Estimates for ideal, clean interfaces

- cubic ThSe(100) grown on tetragonal SnO2(110): estimated r²SCAN+rVV10 (remark: this method failed a lab check: work of separation) work of separation 3.32 J/m²
- tetragonal Zr2Ni(110) grown on orthorhombic HfGe2(010): estimated r²SCAN+rVV10 work of separation 3.76 J/m²
- hexagonal WC(10-10) grown on tetragonal Gd2BiO2(001): estimated r²SCAN+rVV10 work of separation 3.29 J/m²
- hexagonal Ru(10-10) grown on orthorhombic Ca3Ti2O7(100): estimated r²SCAN+rVV10 (remark: this method failed a lab check: work of separation) work of separation 1.46 J/m²
- cubic Ir(110) grown on tetragonal BaWO4(112): estimated r²SCAN+rVV10 (remark: this method failed a lab check: work of separation) work of separation 1.09 J/m²
- cubic ZnSe(111)A grown on trigonal La2O3(01-11): estimated r²SCAN+rVV10 work of separation 0.59 J/m²
- Fm-3m Co(100) on Fm-3m LiF(100): estimated r²SCAN+rVV10 (remark: this method failed a lab check: work of separation) work of separation 0.25 J/m²
- TiO2(101) (I41/amd) grown on orthorhombic Sr2GeSe4(010): estimated r²SCAN+rVV10 work of separation 0.72 J/m²
- tetragonal PaAs2(001) grown on orthorhombic CuSe2(101): estimated r²SCAN+rVV10 work of separation 0.88 J/m²
- cubic Ta(100) grown on cubic NaCl(110): estimated r²SCAN+rVV10 (remark: this method failed a lab check: work of separation) work of separation 0.77 J/m²
- cubic SrPd2(111) grown on monoclinic MoO2(100): estimated r²SCAN+rVV10 work of separation 1.67 J/m²
- orthorhombic Cu2SnTe3(010) grown on cubic V3Sn(110): estimated r²SCAN+rVV10 work of separation 3.37 J/m²
- Zr(0001)/C49-type TiSi2(010): estimated r²SCAN+rVV10 (remark: this method has passed no lab check, and failed one on pairs that react) work of separation 3.82 J/m²
- Pnnm CaBr2(010) on F-43m SiGe(110): estimated r²SCAN+rVV10 work of separation 0.63 J/m²
- Pm-3n W(111) on Pm-3n V3Sb(111): estimated r²SCAN+rVV10 work of separation 6.23 J/m²
- hexagonal Hf(0001) grown on monoclinic ScTaO4(010): estimated r²SCAN+rVV10 (remark: this method failed a lab check: work of separation) work of separation 1.81 J/m²
- trigonal IrGe4(10-10) grown on orthorhombic RuSb2(010): estimated r²SCAN+rVV10 (remark: this method failed a lab check: work of separation) work of separation 1.68 J/m²
- orthorhombic NiSi(111) grown on orthorhombic CaAg(010): estimated r²SCAN+rVV10 work of separation 2.24 J/m²
- rhombohedral PtCoO2(01-12) grown on cubic Ir3Ge7(110): estimated r²SCAN+rVV10 work of separation 1.95 J/m²
- Cu3Au(111)/V-terminated SrVO3(001): estimated r²SCAN+rVV10 (remark: this method has passed no lab check, and failed one on pairs that react) work of separation 1.19 J/m²
- cubic TmAu(110) grown on cubic Li2S(111): estimated r²SCAN+rVV10 (remark: this method failed a lab check: work of separation) work of separation 0.8 J/m²
- Os(0001)/RhSi(110): estimated r²SCAN+rVV10 (remark: this method has passed no lab check, and failed one on pairs that react) work of separation 3.89 J/m²
- P63/mmc Pm(0001) on C2/m In2Ge2O7(010): estimated r²SCAN+rVV10 (remark: this method failed a lab check: work of separation) work of separation 3.04 J/m²
- hexagonal YGa2(11-20) grown on hexagonal ThNi2(0001): estimated r²SCAN+rVV10 work of separation 3.66 J/m²
- cubic MgPd(100) grown on trigonal BiPO4(10-10): estimated r²SCAN+rVV10 (remark: this method failed a lab check: work of separation) work of separation 1.72 J/m²
- cubic Au(111) grown on hexagonal BaAgSb(10-10): estimated r²SCAN+rVV10 (remark: this method failed a lab check: work of separation) work of separation 1.31 J/m²
- cubic CdSe(110) grown on orthorhombic LaInO3(001): estimated r²SCAN+rVV10 work of separation 1.19 J/m²
- C2/m ZnV2O6(10-1) on P213 RuSi(110): estimated r²SCAN+rVV10 work of separation 1.4 J/m²
- monoclinic Ir4Si5(10-1) grown on cubic Nb(110): estimated r²SCAN+rVV10 work of separation 4.24 J/m²
- tetragonal Pb2ZrTiO6(100) [perovskite (110)] grown on cubic LiZnP(110): estimated r²SCAN+rVV10 work of separation 1.43 J/m²
- cubic SrPd2(111) grown on hexagonal Ti(10-11): estimated r²SCAN+rVV10 work of separation 2.52 J/m²
- P-6m2 WC(10-11) on I4/mcm CoSn2(100): estimated r²SCAN+rVV10 work of separation 2.55 J/m²